{"formula": "CdS", "sg": "Fm-3m", "case": "Pr on Cd's site", "xc": "ML-HSE06 hybrid DFT", "remark": "further charges may be stable; 4f levels left out", "(-/0) CTL above the VBM [eV]": 1.6}
{"formula": "Rb9Pa3SiSb4Se20", "sg": "P1, #1", "case": "tin on the antimony site (Sn_Sb)", "xc": "ML-r2SCAN+rVV10 with HSE06 band edges", "remark": "further charges may be stable", "(-/0) CTL above the VBM [eV]": 0.8}
{"formula": "Cu2Si7Se4O2", "sg": "Imm2, #44", "case": "silicon-on-copper antisite (Si_Cu)", "xc": "ML-r2SCAN with HSE06 band edges", "remark": "further charges may be stable", "(-/0) CTL above the VBM [eV]": 1.2}
{"formula": "CsSnO3 (cesium tin oxide)", "sg": "P-1, #2", "case": "nitrogen on the oxygen site (N_O)", "xc": "ML-r2SCAN+rVV10 with HSE06 band edges", "remark": "further charges may be stable", "(-/0) CTL above the VBM [eV]": 2.7}
{"formula": "Bi3AsSe3", "sg": "P2_1/m, #11", "case": "vacancy on the bismuth sublattice (V_Bi)", "xc": "ML-r2SCAN+rVV10 with HSE06 band edges", "remark": "further charges may be stable", "(-/0) CTL above the VBM [eV]": 0.1}
{"formula": "Sn6H4N4O3Cd", "sg": "P2_1/c, #14", "case": "fluorine on the oxygen site (F_O)", "xc": "ML-r2SCAN+rVV10 with HSE06 band edges", "remark": "further charges may be stable", "(-/0) CTL above the VBM [eV]": 1.8}
{"formula": "ordered GaAs0.25P0.75", "sg": "P-43m, #215", "case": "magnesium on the gallium site (Mg_Ga)", "xc": "ML-HSE06 hybrid DFT", "remark": "further charges may be stable", "(-/0) CTL above the VBM [eV]": 0.0}
{"formula": "walstromite (BaCa2Si3O9)", "case": "sodium on the calcium site (Na_Ca)", "xc": "ML-r2SCAN with HSE06 band edges", "remark": "further charges may be stable", "(-/0) CTL above the VBM [eV]": 1.7}
{"formula": "Ba4AgGaO6", "sg": "Cmcm", "case": "Ag vacancy", "xc": "ML-HSE06 hybrid DFT", "remark": "further charges may be stable", "(-/0) CTL above the VBM [eV]": 0.7}
{"formula": "kesterite Ag2ZnSiSe4", "case": "nitrogen on the selenium site (N_Se)", "xc": "ML-r2SCAN with HSE06 band edges", "remark": "further charges may be stable", "(-/0) CTL above the VBM [eV]": 0.2}
{"formula": "Sr2Zn2O2SeS", "sg": "P3m1", "case": "Li on Zn's site", "xc": "ML-DD-RSH-CAM", "remark": "further charges may be stable", "(-/0) CTL above the VBM [eV]": 0.8}
{"formula": "Li2O2 (lithium oxide)", "sg": "C2/m, #12", "case": "hydrogen interstitial (H_i)", "xc": "ML-HSE06 hybrid DFT", "remark": "further charges may be stable", "(-/0) CTL above the VBM [eV]": 1.7}
{"formula": "GeO2", "sg": "P42/mnm", "case": "N on O's site", "xc": "ML-PBE0", "remark": "further charges may be stable", "(-/0) CTL above the VBM [eV]": 2.6}
{"formula": "SrY2O4", "sg": "Fd-3m", "case": "Mn on Y's site", "xc": "ML-r2SCAN with HSE06 band edges", "remark": "further charges may be stable", "(-/0) CTL above the VBM [eV]": 2.9}
{"formula": "ordered MgTe0.8S0.2", "sg": "Imm2, #44", "case": "tellurium-on-magnesium antisite (Te_Mg)", "xc": "ML-r2SCAN+rVV10 with HSE06 band edges", "remark": "further charges may be stable", "(-/0) CTL above the VBM [eV]": 1.9}
{"formula": "Cs3Al8B9As4Se21", "sg": "P2_1, #4", "case": "vacancy on the selenium sublattice (V_Se)", "xc": "ML-r2SCAN+rVV10 with HSE06 band edges", "remark": "further charges may be stable", "(-/0) CTL above the VBM [eV]": 2.1}
{"formula": "PtSnSe (platinum tin selenide)", "sg": "Pca2_1, #29", "case": "nitrogen on the selenium site (N_Se)", "xc": "ML-HSE06 hybrid DFT", "remark": "further charges may be stable", "(-/0) CTL above the VBM [eV]": 0.5}
{"formula": "BSe", "sg": "R-3m, #166", "case": "nitrogen on the selenium site (N_Se)", "xc": "ML-r2SCAN+rVV10 with HSE06 band edges", "remark": "further charges may be stable", "(-/0) CTL above the VBM [eV]": 0.4}
{"formula": "YAlRu4Se4S7", "sg": "Cmcm", "case": "N on Se's site", "xc": "ML-DD-RSH-CAM", "remark": "further charges may be stable", "(-/0) CTL above the VBM [eV]": 0.4}
{"formula": "Sr6Ca2MgTe9", "sg": "I4/mmm", "case": "Li on Sr's site", "xc": "ML-r2SCAN+rVV10 with HSE06 band edges", "remark": "further charges may be stable", "(-/0) CTL above the VBM [eV]": 0.3}
{"formula": "TiSn7O16 (titanium tin oxide)", "sg": "Immm, #71", "case": "copper on the oxygen site (Cu_O)", "xc": "ML-HSE06 hybrid DFT", "remark": "further charges may be stable", "(-/0) CTL above the VBM [eV]": 3.2}
{"formula": "ScSe2 (scandium selenide)", "sg": "C2/m, #12", "case": "arsenic on the selenium site (As_Se)", "xc": "ML-r2SCAN with HSE06 band edges", "remark": "further charges may be stable", "(-/0) CTL above the VBM [eV]": 0.7}
{"formula": "Na2ZrTeO6", "sg": "R3, #146", "case": "carbon on the oxygen site (C_O)", "xc": "ML-HSE06 hybrid DFT", "remark": "further charges may be stable", "(-/0) CTL above the VBM [eV]": 3.8}
{"formula": "Mg2ZnGe3Pb3S12", "sg": "I-4, #82", "case": "lead-on-sulfur antisite (Pb_S)", "xc": "ML-HSE06 hybrid DFT", "remark": "further charges may be stable", "(-/0) CTL above the VBM [eV]": 2.1}
{"formula": "AuSiNS", "sg": "P21", "case": "interstitial N", "xc": "ML-HSE06 hybrid DFT", "remark": "further charges may be stable", "(-/0) CTL above the VBM [eV]": 1.0}
{"formula": "AgRhSe2", "sg": "P63/mmc", "case": "Ag vacancy", "xc": "ML-HSE06 hybrid DFT", "remark": "further charges may be stable", "(-/0) CTL above the VBM [eV]": 0.1}
{"formula": "CsTl2VSe4", "sg": "I-42m", "case": "Tl on V's site", "xc": "ML-r2SCAN+rVV10 with HSE06 band edges", "remark": "further charges may be stable", "(-/0) CTL above the VBM [eV]": 0.7}
{"formula": "ClCuP", "sg": "P6_3/mmc, #194", "case": "iodine on the phosphorus site (I_P)", "xc": "ML-r2SCAN with HSE06 band edges", "remark": "further charges may be stable", "(-/0) CTL above the VBM [eV]": 0.8}
{"formula": "α-Li3AlF6", "case": "titanium on the aluminum site (Ti_Al)", "xc": "ML-r2SCAN with HSE06 band edges", "remark": "further charges may be stable", "(-/0) CTL above the VBM [eV]": 8.2}
{"formula": "NaErO2 (sodium erbium oxide)", "sg": "C2/c, #15", "case": "nitrogen on the oxygen site (N_O)", "xc": "ML-r2SCAN with HSE06 band edges", "remark": "further charges may be stable; 4f levels left out", "(-/0) CTL above the VBM [eV]": 2.5}
{"formula": "Cs2AcF5", "sg": "C2/m", "case": "V on Ac's site", "xc": "ML-DD-RSH-CAM", "remark": "further charges may be stable", "(-/0) CTL above the VBM [eV]": 7.9}
{"formula": "La2(SeO3)3", "sg": "Pnma", "case": "F on O's site", "xc": "ML-DD-RSH-CAM", "remark": "further charges may be stable", "(-/0) CTL above the VBM [eV]": 3.5}